| Crystal | Symmetry | Theory | Remark | Result |
|---|---|---|---|---|
| NaAl<sub>2</sub>PN<sub>4</sub> | No. 121 | ML-r²SCAN + spin-orbit coupling | - | conduction-electron spin splitting 0.0 meV |
| bcc W(110)/rhombohedral GeTe(11-20) Schottky contact | - | ML-r²SCAN+rVV10 with HSE06 band edges | this method failed a lab check | φ<sub>Bp</sub> 0.21 eV |
| Na<sub>3</sub>Li<sub>9</sub>MgHg<sub>3</sub>As<sub>4</sub> | No. 65 | ML-r²SCAN+rVV10 | - | lowest unscreened intraband plasma energy over electric-field directions 0.61 eV |
| Na2AlGaSi2O8 | Pna2_1 | ML-r²SCAN shifted to the HSE06 gap | - | α<sub>dir</sub>(589 nm) 0.0 per μm |